crystal	functional	remark	density [g/cm³]
melt-quenched amorphous germanium-tellurium-selenium (42 at.% Ge, 15 at.% Te and 43 at.% Se)	ML-r²SCAN+rVV10	a learned potential made the glass	4.8
amorphous Si60P24Zn10Na6 oxide	ML-r²SCAN+rVV10	a learned potential made the glass	2.5
a-SiO2-P2O5-Y2O3 (30.8 mol% P2O5 and 6.2 mol% Y2O3, balance SiO2)	ML-r²SCAN+rVV10	a learned potential made the glass	2.6
melt-quenched amorphous Sn21.9Ge5.1W4.8O68.3	ML-r²SCAN+rVV10	a learned potential made the glass	6.2